Pd(111) on TiC(110) (rock salt structure) / ML-r2SCAN+rVV10 / interlayer distance at the interface: 1.74 angstrom
Co (0001)/Na2O (111) (antifluorite structure) interface / ML-r2SCAN+rVV10 / interlayer distance at the interface: 2.91 angstrom
Ru (0001)/Al-ended Ta2AlC (0001) (211 MAX structure) interface / ML-r2SCAN+rVV10 / interlayer distance at the interface: 2.11 angstrom
TiAl (101)/Si3N4 (0001) (α-silicon nitride structure) interface / ML-r2SCAN+rVV10 / interlayer distance at the interface: 1.59 angstrom
CuPd (110)/Sr-ended SrHfO3 (010) (orthorhombic perovskite structure) interface / ML-r2SCAN+rVV10 / interlayer distance at the interface: 2.36 angstrom
RuAl (110)/ZnAl2O4 (001) (spinel structure) interface / ML-r2SCAN+rVV10 / interlayer distance at the interface: 2.02 angstrom
RuAl(110) on Ca-ended CaSnO3(010) (orthorhombic perovskite structure) / ML-r2SCAN+rVV10 / interlayer distance at the interface: 2.33 angstrom
Pd(111) on TaN(10−11) (ε-TaN structure) / ML-r2SCAN+rVV10 / interlayer distance at the interface: 1.69 angstrom
Ca (001)/TaN (001) (rock salt structure) interface / ML-r2SCAN+rVV10 / interlayer distance at the interface: 2.26 angstrom
Pt3Sn (111)/Ta-ended TaN (0001) (tungsten carbide structure) interface / ML-r2SCAN+rVV10 / interlayer distance at the interface: 2.27 angstrom
Sn(100) on CeO2(111) (fluorite structure) / ML-r2SCAN+rVV10 / interlayer distance at the interface: 2.26 angstrom